Output of a DFT surrogate (not calculations)

At the ML-r2SCAN+rVV10 level, cubic RbH(100)/orthorhombic Al2TiO5(011) (remark: this method failed a lab check) shows a work of separation of 0.62 J/m2.
According to ML-r2SCAN+rVV10, P6/mmm YCu5(0001) on P63/mmc InSe(0001) (remark: this method failed a lab check) has a work of separation of 1.16 J/m2.
At the ML-r2SCAN+rVV10 level, P4/mmm NbRu(111) on R3m KNO3(11-20) (remark: this method failed a lab check) shows a work of separation of 4.17 J/m2.
At the ML-r2SCAN+rVV10 level, P6/mmm YGa2(10-11) on P4/mmm NbRu(101) (remark: this method failed a lab check) shows a work of separation of 3.14 J/m2.